Crystal & Symmetry & Method & Remark & Result \\
\hline
Rb4Zn2Pd3PbSe8 & P21/m & ML-r2SCAN and r2SCAN+rVV10 & - & clamped-ion dielectric permittivity ε(∞) 7.43 \\
amorphous lanthanum sodium hafnium aluminum oxide (Na/(La+Na+Hf+Al) = 0.33, Hf/(La+Na+Hf+Al) = 0.11, Al/(La+Na+Hf+Al) = 0.08) & - & ML-r2SCAN with HSE06's shift & a learned potential made the glass; this method failed a lab check & estimated optical band gap (Tauc) 4.87 eV \\
β-Al$_{x}$In$_{1-x}$GaO$_{3}$ (x = 0.75)/β-(Al$_{x}$Ga$_{1-x}$)$_{2}$O$_{3}$ (x = 0.25) (substrate: β-Ga$_{2}$O$_{3}$(010)) & - & an ML model of a dielectric-dependent hybrid + spin-orbit coupling & this method failed a lab check & valence-band offset (first layer minus the second layer) -0.06 eV \\
amorphous Si43Nb41Zr16 oxide & - & ML-r2SCAN+rVV10 & a learned potential made the glass & Young's modulus (Y) 66 GPa \\